neodymium oxybromide (P4/nmm) by ML-DFT (r2SCAN) -> electron Fröhlich parameter α$_e$ 2.76
MnSi$_6$C$_5$N$_2$ (Cmc2$_1$) by ML-DFT (r2SCAN) -> electron Fröhlich parameter α$_e$ 0.98
cesium yttrium beryllium fluoride CsYBe$_2$F$_8$ (R32) by ML-DFT (r2SCAN) -> electron Fröhlich parameter α$_e$ 5.4
Fe$_2$Ba$_2$B$_4$O$_9$ (C2/m) by ML-DFT (r2SCAN) -> electron Fröhlich parameter α$_e$ 4.1
Y$_3$AsO$_3$ (C2/m) by ML-DFT (r2SCAN) -> electron Fröhlich parameter α$_e$ 2.47
TaBiNiBaO$_6$ (R3) by ML-DFT (r2SCAN) -> electron Fröhlich parameter α$_e$ 2.97
Bi$_2$Se$_2$ClF (Cm) by ML-r2SCAN+rVV10 and r2SCAN -> electron Fröhlich parameter α$_e$ 1.43
YSbS$_3$ (P2$_1$/m) by ML-r2SCAN+rVV10 and r2SCAN -> electron Fröhlich parameter α$_e$ 1.22
RuW7S16 (Amm2) by ML-r2SCAN+rVV10 and r2SCAN -> electron Fröhlich parameter α$_e$ 0.0167
rubidium copper gold oxide Rb$_7$CuAu$_4$O$_2$ (Immm) by ML-DFT (r2SCAN) -> electron Fröhlich parameter α$_e$ 2.74
MgSe2O6F2 (Cmmm) by ML-r2SCAN+rVV10 and r2SCAN -> electron Fröhlich parameter α$_e$ 2.51
CdCa$_2$SeS$_2$ (Cmcm) by ML-r2SCAN+rVV10 and r2SCAN -> electron Fröhlich parameter α$_e$ 1.32